These calculated values have been blurred a little, so none is exact

Within approximate HSE06, the silicon-strontium pair (Si_Hf–Sr_Hf) in o-hafnium(IV) oxide (space group Pca21) (remark: the host may rearrange around Si_Hf–Sr_Hf(0)) is found to have a (0/-2) CTL above the VBM of 1.65 eV.

The magnesium-silicon pair (Mg_Al–Si_Al) in θ-aluminum(III) oxide was studied in approximate HSE06, where its association energy (Fermi level in the middle of the gap, isolated defects minus complex) equals 0.68 eV.

The manganese-fluorine pair (Mn_Ga–F_i) in wurtzite gallium mononitride (space group P63mc) was studied in approximate HSE06 (remark: Mn_Ga–F_i can rearrange into a lower defect), where its (+2/+1) CTL above the VBM equals 0.26 eV.